README: all listed values are machine-learned estimates of what the stated method would give and should not be cited as calculations or measurements. Some random noise has been added.

The ML-r2SCAN+rVV10 result for the relaxed interfacial work of separation of the Pd(111)/MoC(101̄0) interface after the addition of S impurities at 1.3e15 cm⁻² (remark: this method has passed no lab check, and failed one on pairs that react) is 2.16 J m⁻².
Density functional theory with ML-r2SCAN+rVV10 puts the impurity-modified work of separation for Nb(110) in contact with TiN(110) across an interface containing B at a dose of 6.8e14 cm^-2 (remark: this method has passed no lab check, and failed one on pairs that react) at about 4.5 J m⁻².
The Eb (energy released on pairing) for neutral pair from neutral constituents that ML-DFT-HSE06 assigns to the boron–silicon complex (Bᵢ–Si_B) in h-boron nitride is about 2.92 eV.
Question: For Pd₂Si(101̄1) coated with Ir(001), with Cl at a dose of 1.1e15 cm^-2 at the boundary (remark: not checked against measurements), what is the work of separation in ML-DFT-r2SCAN? Answer: 0.7 J m⁻².
